Machine-learning estimates for materials that may not exist:

When a stack of two ZrSe₅ monolayers is calculated with ML-r2SCAN+rVV10 (remark: this method failed a lab check), the separation energy per unit area is 0.275 J/m2.
When tetragonal Np1 O6 Sc1 Sr1 (I4₁/a) is calculated with ML-r2SCAN+U, the predicted band gap E_g is 1.68 eV.